A fitted model's guesses for possibly hypothetical materials (not first-principles results)

TiV3W2 (Cmmm) | ML-DFT (r2SCAN) | reflectance at a wavelength of 650 nm: 56 %
In<sub>2</sub>Pt<sub>3</sub>Zn (Cmmm) | ML-DFT (r2SCAN) | reflectance at a wavelength of 650 nm: 58 %
ErYAs<sub>2</sub> (R3m) | ML-r²SCAN+rVV10 | reflectance at a wavelength of 650 nm: 39 %
Ga2Sn (I4/mmm) | ML-DFT (r2SCAN) | reflectance at a wavelength of 650 nm: 91 %
Ba2CaMg6Sb3 (P312) | ML-DFT (r2SCAN) | reflectance at a wavelength of 650 nm: 42 %
Sr2Au3Ga4Ge (P-4m2) | ML-DFT (r2SCAN) | reflectance at a wavelength of 650 nm: 65 %
Li<sub>2</sub>CoSn<sub>3</sub> (P-1) | ML-DFT (r2SCAN) | reflectance at a wavelength of 650 nm: 53 %
HfZrRh (P4/nmm) | ML-DFT (r2SCAN) | reflectance at a wavelength of 650 nm: 57 %